Properties predicted by machine learning for real and hypothetical materials (not calculations):

ZnSSe (87.5% Se)/InAlP (50% In) interface, strained to Ge (110) by ML-HSE06+SOC (remark: this method failed a lab check) => conduction band offset (In0.5Al0.5P relative to ZnS0.125Se0.875) 0.10 eV
ZnCdS (81.25% Zn)/MgSe interface, strained to ZnSe (110) by ML-HSE06+SOC (remark: this method failed a lab check) => conduction band offset (MgSe relative to Zn0.8125Cd0.1875S) 0.61 eV
InGaAs (43.75% In)/In0.3125Al0.6875As0.5625Sb0.4375 interface, strained to In0.9375Ga0.0625Sb (001) by ML-HSE06+SOC (remark: this method failed a lab check) => conduction band offset (In0.3125Al0.6875As0.5625Sb0.4375 relative to In0.4375Ga0.5625As) 0.98 eV
InAs/GaAsP (87.5% P) interface, strained to InP (001) by ML-HSE06+SOC (remark: this method failed a lab check) => conduction band offset (GaAs0.125P0.875 relative to InAs) 0.52 eV
GaAsSb (50% Sb)/GaAs interface, strained to InAs0.75P0.25 (001) by ML-HSE06+SOC (remark: this method failed a lab check) => conduction band offset (GaAs relative to GaAs0.5Sb0.5) -0.23 eV
GaAsP (37.5% P)/GaPSb (37.5% Sb) interface, strained to InP (001) by ML-HSE06+SOC (remark: this method failed a lab check) => conduction band offset (GaP0.625Sb0.375 relative to GaAs0.625P0.375) 0.21 eV
AlAsSb (81.25% Sb)/MgSTe (12.5% Te) interface, strained to InP (001) by ML-HSE06+SOC (remark: this method failed a lab check) => conduction band offset (MgS0.875Te0.125 relative to AlAs0.1875Sb0.8125) 0.01 eV
InAs/AlAs0.4375P0.5625 on InP(001) by ML-HSE06+SOC (remark: this method failed a lab check) => conduction band offset (AlAs0.4375P0.5625 relative to InAs) 0.56 eV
AlP/AlGaAs (43.75% Al) interface, strained to InP (001) by ML-HSE06+SOC (remark: this method failed a lab check) => conduction band offset (Al0.4375Ga0.5625As relative to AlP) 0.42 eV
MgSeTe (81.25% Te)/InAlSb (31.25% In) interface, strained to CdTe (001) by ML-HSE06+SOC (remark: this method failed a lab check) => conduction band offset (In0.3125Al0.6875Sb relative to MgSe0.1875Te0.8125) -0.32 eV
InGaSb (31.25% In)/InP interface, strained to ZnTe (110) by ML-HSE06+SOC (remark: this method failed a lab check) => conduction band offset (InP relative to In0.3125Ga0.6875Sb) -0.56 eV
In0.125Al0.875As0.75P0.25/Al0.125Ga0.875As0.1875P0.8125 interface, strained to GaAs (001) by ML-HSE06+SOC (remark: this method failed a lab check) => conduction band offset (Al0.125Ga0.875As0.1875P0.8125 relative to In0.125Al0.875As0.75P0.25) 0.00 eV
In0.1875Ga0.8125As0.5625P0.4375/Zn0.4375Cd0.3125Mg0.25Se interface, strained to Zn0.625Cd0.375Se (001) by ML-HSE06+SOC (remark: this method failed a lab check) => conduction band offset (Zn0.4375Cd0.3125Mg0.25Se relative to In0.1875Ga0.8125As0.5625P0.4375) 0.04 eV
AlGaAs (50% Al)/AlGaP (25% Al) interface, strained to AlP0.875Sb0.125 (110) by ML-HSE06+SOC (remark: this method failed a lab check) => conduction band offset (Al0.25Ga0.75P relative to Al0.5Ga0.5As) 0.01 eV
AlP/InAlAs (62.5% In) interface, strained to InP (001) by ML-HSE06+SOC (remark: this method failed a lab check) => conduction band offset (In0.625Al0.375As relative to AlP) 0.10 eV
InAs/Zn0.25Mg0.75Se0.75Te0.25 interface, strained to In0.0625Al0.9375As (001) by ML-HSE06+SOC (remark: this method failed a lab check) => conduction band offset (Zn0.25Mg0.75Se0.75Te0.25 relative to InAs) 1.05 eV
InGaAs (81.25% In)/InAlAs (12.5% In) interface, strained to GaAs (001) by ML-HSE06+SOC (remark: this method failed a lab check) => conduction band offset (In0.125Al0.875As relative to In0.8125Ga0.1875As) 0.74 eV
In0.375Al0.625P/In0.25Ga0.75P on GaAs(001) by ML-HSE06+SOC (remark: this method failed a lab check) => conduction band offset (In0.25Ga0.75P relative to In0.375Al0.625P) 0.19 eV
InGaAs (68.75% In)/In0.6875Ga0.3125As0.5P0.5 interface, strained to InP (001) by ML-HSE06+SOC (remark: this method failed a lab check) => conduction band offset (In0.6875Ga0.3125As0.5P0.5 relative to In0.6875Ga0.3125As) 0.25 eV
In0.125Al0.875As0.375P0.625/Ge interface, strained to Ge (110) by ML-HSE06+SOC (remark: this method failed a lab check) => conduction band offset (Ge relative to In0.125Al0.875As0.375P0.625) 0.06 eV
ZnCdSe (31.25% Zn)/MgSe interface, strained to GaAs0.875P0.125 (001) by ML-HSE06+SOC (remark: this method failed a lab check) => conduction band offset (MgSe relative to Zn0.3125Cd0.6875Se) 1.02 eV
InAs0.875Sb0.125/GaAs0.5Sb0.5 on GaSb(001) by ML-HSE06+SOC (remark: this method failed a lab check) => conduction band offset (GaAs0.5Sb0.5 relative to InAs0.875Sb0.125) 0.43 eV
HgZnSe (37.5% Hg)/SiGe (53.125% Ge) interface, strained to InP (001) by ML-HSE06+SOC (remark: this method failed a lab check) => conduction band offset (Si0.46875Ge0.53125 relative to Hg0.375Zn0.625Se) 0.21 eV
In0.0625Al0.125Ga0.8125As/ZnS interface, strained to GaAs (001) by ML-HSE06+SOC (remark: this method failed a lab check) => conduction band offset (ZnS relative to In0.0625Al0.125Ga0.8125As) 0.11 eV
AlGaSb (18.75% Al)/In0.125Al0.5625Ga0.3125As0.125Sb0.875 interface, strained to InAs (001) by ML-HSE06+SOC (remark: this method failed a lab check) => conduction band offset (In0.125Al0.5625Ga0.3125As0.125Sb0.875 relative to Al0.1875Ga0.8125Sb) 0.22 eV
GaSb/In0.625Al0.375As0.8125Sb0.1875 interface, strained to GaSb (001) by ML-HSE06+SOC (remark: this method failed a lab check) => conduction band offset (In0.625Al0.375As0.8125Sb0.1875 relative to GaSb) -0.42 eV
ZnCdSe (31.25% Zn)/InAlAs (50% In) interface, strained to Al0.4375Ga0.5625As0.25Sb0.75 (001) by ML-HSE06+SOC (remark: this method failed a lab check) => conduction band offset (In0.5Al0.5As relative to Zn0.3125Cd0.6875Se) 0.34 eV
Al0.0625Ga0.9375As0.4375P0.5625/In0.125Ga0.875P on GaAs(001) by ML-HSE06+SOC (remark: this method failed a lab check) => conduction band offset (In0.125Ga0.875P relative to Al0.0625Ga0.9375As0.4375P0.5625) -0.10 eV
AlAs0.25P0.75/Sn on GaAs(110) by ML-HSE06+SOC (remark: this method failed a lab check) => conduction band offset (Sn relative to AlAs0.25P0.75) -0.05 eV
InGaAs (25% In)/Al0.1875Ga0.8125As0.75P0.25 interface, strained to AlAs (001) by ML-HSE06+SOC (remark: this method failed a lab check) => conduction band offset (Al0.1875Ga0.8125As0.75P0.25 relative to In0.25Ga0.75As) 0.49 eV
ZnCdSe (18.75% Zn)/Hg0.25Cd0.3125Mg0.4375Se interface, strained to InP (001) by ML-HSE06+SOC (remark: this method failed a lab check) => conduction band offset (Hg0.25Cd0.3125Mg0.4375Se relative to Zn0.1875Cd0.8125Se) 0.04 eV
In0.6875Ga0.3125As0.5Sb0.5/AlSb interface, strained to GaSb (001) by ML-HSE06+SOC (remark: this method failed a lab check) => conduction band offset (AlSb relative to In0.6875Ga0.3125As0.5Sb0.5) 1.07 eV